The (100) surface of BaCu4Se2 (Cmmm) was studied in ML-r2SCAN meta-GGA, where its work function equals 3.69 eV.
Within ML-r2SCAN meta-GGA, a (001)-oriented orthorhombic In4NiPd2S3 surface (No. 59) is found to have a work function of 4.78 eV.
Within ML-r2SCAN meta-GGA, monoclinic Al2SnSi2O8 (No. 15) is found to have a predicted VBM–CBM gap of 4.16 eV.
Within ML-r2SCAN meta-GGA, a solid solution of nitrogen in iridium at a temperature of 400 K is found to have a grain boundary segregation free energy of -1.25 eV.
A Sb-on-Se substitution (SbSe) in monoclinic IrSiSe (No. 14) was studied in ML-r²SCAN+rVV10 with HSE06 band edges (remark: further charges may be stable), where its (-/0) level relative to the valence band maximum equals 0.10 eV.
InGaAs2(001) with an Au2Pb overlayer was studied in ML-r2SCAN meta-GGA, where its interface energy equals 0.42 J/m^2.
tetragonal ordered Zn2In3Si0.5Sn0.5Pt2 (No. 139) was studied in ML-r2SCAN meta-GGA, where its plasma frequency equals 5.25 eV.
Within ML-r2SCAN meta-GGA, amorphous Ta0.52Si0.48O2.26 (remark: a learned potential made the glass) is found to have a ΔEf of -2.93 eV per atom.